Estimated by a model fitted to DFT

{"compound": "Pd(111) on BaO(110)", "method": "ML-predicted r²SCAN+rVV10", "remark": "this method failed a lab check: a work of adhesion's change between two substrates", "work of separation [J/m²]": 1.4}
{"compound": "LaB₆(111) [Pm3̄m]/YPd₃(111) [Pm3̄m] interface", "method": "ML-predicted r²SCAN+rVV10", "work of separation [J/m²]": 3.26}
{"compound": "Sm(0001) [P6₃/mmc]/Ni₂Ge(100) [Pnma] interface", "method": "ML-predicted r²SCAN+rVV10", "work of separation [J/m²]": 3.2}
{"compound": "Sr₂Ru₃O₁₀(100) [C2/m]/Ag₃PSe₄(110) [Pmn2₁] interface", "method": "ML-predicted r²SCAN+rVV10", "remark": "this method failed a lab check: work of separation", "work of separation [J/m²]": 0.44}